Rough figures, taken from calculations and perturbed at random

| formula | symmetry | system | theory | remark | result |
|---|---|---|---|---|---|
| ordered Hf0.5Zr0.5O2 | Pc | complex formed by N replacing O and Y replacing Zr, chemically ordered alloy | approximate HSE06 hybrid DFT | - | pair binding energy for neutral pair from neutral constituents (isolated defects minus complex) 1.17 eV |
| α-quartz SiO2 | P3221 | Al on Si's site next to Hf on Si's site | approximate HSE06 hybrid DFT | - | pair binding energy for neutral pair from neutral constituents (isolated defects minus complex) 0.27 eV |
| m-O2Zr | - | complex formed by C replacing O and C replacing O | approximate HSE06 hybrid DFT | a level of C_O–C_O may be missing | pair binding energy for C_O (q = -2) + C_O (q = +3) → (C_O–C_O) (q = +1) (isolated defects minus complex) 4.89 eV |
| cubic AsGa | - | complex formed by Be replacing Ga and C replacing As | approximate HSE06 hybrid DFT | - | pair binding energy for neutral pair from neutral constituents (isolated defects minus complex) -0.7 eV |
| A-La2O3 | - | complex formed by the H interstitial and the H interstitial | approximate HSE06 hybrid DFT | - | pair binding energy for H_i (q = -1) + H_i (q = -1) → (H_i–H_i) (q = -2) (isolated defects minus complex) -0.34 eV |
| diamond cubic Si | - | complex formed by substitutional Au and substitutional Bi | approximate HSE06 hybrid DFT | - | pair binding energy for Au_Si (q = -1) + Bi_Si (q = +1) → (Au_Si–Bi_Si) (q = 0) (isolated defects minus complex) 1.33 eV |
| zinc blende Si0.5Ge0.5 | - | complex formed by B replacing Ge and C replacing Si, chemically ordered alloy | approximate HSE06 hybrid DFT | B_Ge–C_Si(-1) can rearrange into a lower defect; C_Si(0) can rearrange into a lower defect | pair binding energy for B_Ge (q = -1) + C_Si (q = 0) → (B_Ge–C_Si) (q = -1) (isolated defects minus complex) -1.31 eV |
| 2H-Se2W | - | complex formed by P replacing Se and P replacing Se | approximate HSE06 hybrid DFT | P_Se–P_Se(0) has its parts in two layers | pair binding energy for neutral pair from neutral constituents (isolated defects minus complex) 0.02 eV |
| cubic In2O3 | - | complex formed by Mg replacing In and Mg replacing In | approximate HSE06 hybrid DFT | - | pair binding energy for neutral pair from neutral constituents (isolated defects minus complex) 1.84 eV |
| zircon-type HfO4Si | - | hafnium–oxygen divacancy | approximate HSE06 hybrid DFT | the host may rearrange around v_Hf–v_O(+3); v_Hf–v_O(+3) may not be converged; the host may rearrange around v_Hf(+1) | pair binding energy for V_Hf (q = +1) + V_O (q = +2) → (V_Hf–V_O) (q = +3) (isolated defects minus complex) 1.63 eV |
| 4H-CSi | - | complex formed by B replacing C and Cl replacing C | approximate HSE06 hybrid DFT | - | pair binding energy for B_C (q = -1) + Cl_C (q = +2) → (B_C–Cl_C) (q = +1) (isolated defects minus complex) 1.03 eV |
| cubic AsB | - | complex formed by Be replacing B and a B vacancy | approximate HSE06 hybrid DFT | - | pair binding energy for Be_B (q = -1) + V_B (q = -1) → (Be_B–V_B) (q = -2) (isolated defects minus complex) 0.05 eV |